## a-Mg18.6Si15.3La4.5Sr2.9O58.8
an ML model of a learned potential results
density: 3.42 g/cm³

## a-Si23.9Mg8.1Al4.8O63.2
an ML model of a learned potential results
density: 2.40 g/cm³

## amorphous Sc54Si42La4 oxynitride with 40% N
an ML model of a learned potential results
density: 3.59 g/cm³

## a-Si20.5Al10.6Ti2.8La1.4O64.7
an ML model of a learned potential results
density: 2.55 g/cm³